2L-HfNbS4 by ML-r2SCAN+rVV10 (remark: this method failed a lab check) → work of separation W_sep 0.325 J m⁻²
2L-MgSb2(H2O)2 by ML-r2SCAN+rVV10 (remark: this method failed a lab check) → work of separation W_sep 0.329 J m⁻²
2L-BaPdF4 by ML-r2SCAN+rVV10 (remark: this method failed a lab check) → work of separation W_sep 0.353 J m⁻²
2L-Nb3Pb2Te2 by ML-r2SCAN+rVV10 (remark: this method failed a lab check) → work of separation W_sep 0.414 J m⁻²
bilayer ScAsS4 by ML-r2SCAN+rVV10 (remark: this method failed a lab check) → work of separation W_sep 0.239 J m⁻²
bilayer CoS by ML-r2SCAN+rVV10 (remark: this method failed a lab check) → work of separation W_sep 0.412 J m⁻²
bilayer Ga2Si2O5(OH)4 by ML-r2SCAN+rVV10 (remark: this method failed a lab check) → work of separation W_sep 0.371 J m⁻²
bilayer FeOI by ML-r2SCAN+rVV10 (remark: this method failed a lab check) → work of separation W_sep 0.258 J m⁻²